ML-r²SCAN gives amorphous Hf0.66Zr0.28Al0.06Ox (remark: a learned potential made the glass) a static dielectric constant of 20.
ML-r²SCAN gives amorphous Si61Li39 oxide (remark: a learned potential made the glass) a static dielectric constant of 5.6.
ML-r²SCAN gives amorphous Ta0.59Nb0.23Zr0.18Ox (remark: a learned potential made the glass) a static dielectric constant of 20.
ML-r²SCAN predicts that amorphous Hf54Y46 oxynitride with 5% N (remark: a learned potential made the glass) has a static dielectric constant of 20.
ML-r²SCAN predicts that amorphous tin zinc oxide (Sn0.57Zn0.43O1.57) (remark: a learned potential made the glass) has a static dielectric constant of 15.
ML-r²SCAN gives amorphous Ge35H38Sr27 at 1.984 g/cm³ (remark: a learned potential made the glass) a static dielectric constant of 14.
ML-r²SCAN gives amorphous Si-Al-Zr-O-N (cation ratio Si:Al:Zr = 49:38:13, N/(N+O) = 0.11) (remark: a learned potential made the glass) a static dielectric constant of 8.
ML-r²SCAN gives amorphous Zr0.72La0.19Ge0.09Ox (remark: a learned potential made the glass) a static dielectric constant of 23.
ML-r²SCAN predicts that amorphous NbZrOx (Nb:Zr = 84:16) (remark: a learned potential made the glass) has a static dielectric constant of 24.
ML-r²SCAN gives amorphous Al55Y27Zr9La9 oxide (remark: a learned potential made the glass) a static dielectric constant of 14.
ML-r²SCAN gives amorphous Te0.75Nb0.21Si0.04Ox (remark: a learned potential made the glass) a static dielectric constant of 24.
ML-r²SCAN predicts that amorphous Al51Sn24In18Ga7 oxide (remark: a learned potential made the glass) has a static dielectric constant of 12.